# Output of a DFT surrogate for known or invented materials (not first-principles results)

ML-r2SCAN+rVV10 shifted to the HSE06 gap run on orthorhombic oxygen (Immm) finished: estimated onset above band gap = 0.268 eV
ML-r2SCAN+rVV10 shifted to the HSE06 gap run on monoclinic Rb₂MgTa₂O₇ (C2/m) finished: estimated onset above band gap = 0.544 eV
ML-r2SCAN shifted to the HSE06 gap run on triclinic TmLu₃Cd₂Te₈ (P1) (remark: 4f levels left out) finished: estimated onset above band gap = 0.610 eV
ML-r2SCAN shifted to the HSE06 gap run on K3ScGa2S6 (C2/m) finished: estimated onset above band gap = 0.381 eV
ML-r2SCAN shifted to the HSE06 gap run on RbNbMoO6 (Ima2) finished: estimated onset above band gap = 0.132 eV
ML-r2SCAN shifted to the HSE06 gap run on monoclinic CuCa(SeO₃)₂ (C2/m) finished: estimated onset above band gap = 0.051 eV
ML-r2SCAN+rVV10 shifted to the HSE06 gap run on tetragonal Li₂CrS₃ (P4̄2₁m) finished: estimated onset above band gap = 0.158 eV
ML-r2SCAN+U shifted to the HSE06 gap run on orthorhombic Be₁₂V₂Cu₉O₂₇ (P2₁2₁2) finished: estimated onset above band gap = 0.177 eV
ML-r2SCAN+rVV10 shifted to the HSE06 gap run on monoclinic Na₂SrThSe₄ (P2/m) finished: estimated onset above band gap = 0.653 eV
ML-r2SCAN+U shifted to the HSE06 gap run on orthorhombic CaNiSiO₄ (Pnma) finished: estimated onset above band gap = 0.132 eV
ML-r2SCAN+rVV10 shifted to the HSE06 gap run on KNbOBr2Cl2 (C2) finished: estimated onset above band gap = 0.137 eV
ML-r2SCAN+rVV10 shifted to the HSE06 gap run on tetragonal Rb₂TlSbTe₄ (I4̄2m) finished: estimated onset above band gap = 0.392 eV
ML-r2SCAN shifted to the HSE06 gap run on Sr7Nb4Ga3AsO24 (P1) finished: estimated onset above band gap = 0.281 eV
ML-r2SCAN+rVV10 shifted to the HSE06 gap run on monoclinic Tl₂HgPdSO₂ (C2/c) finished: estimated onset above band gap = 0.620 eV
ML-r2SCAN+rVV10 shifted to the HSE06 gap run on monoclinic Sr₂SP₂ (P2₁/c) finished: estimated onset above band gap = 0.292 eV
ML-r2SCAN shifted to the HSE06 gap run on KLi(NH2)2 (P6222) finished: estimated onset above band gap = 0.174 eV